Compound & Space group & Functional & Remark & Result \\
\hline
Mg$_{3}$S$_{4}$Zn & Pmn2$_{1}$ & ML-r2SCANh & - & ε$_{∞}$ 4.01 \\
ScZn3 & P4/nmm & ML-DFT (r2SCAN) & - & K$_{0}$ 84 GPa \\
Br$_{6}$CaGeRb$_{2}$ & Fm$\bar{3}$m & ML-r2SCAN+rVV10 & - & CBM effective mass 0.55 mₑ \\
amorphous Ge27As5S37Ta31 & - & ML-r2SCAN+rVV10 & a learned potential made the glass & mass per unit volume 7.64 g/cm^3 \\
amorphous SiO2/HfO2 with an oxide layer of 50% C and 50% Th & - & ML-DFT (r2SCAN) & a learned potential made the glass; this method failed a lab check; the HfO2 is largely crystalline & threshold voltage shift -0.493 V \\
La$_{2}$Mo$_{3}$O$_{12}$ & C2/c & ML-DFT (r2SCAN) & without LO-TO splitting & highest phonon wavenumber at q = 0 (without LO–TO splitting) 940 cm⁻¹ \\
amorphous As27Ge23Te50 & - & ML-r2SCAN with HSE06's shift & a learned potential made the glass; this method failed a lab check & predicted Tauc band gap 0.63 eV \\
AsMnS$_{3}$ & P2$_{1}$/c & ML-DFT (r2SCAN) & - & predicted electronic band gap 1.60 eV \\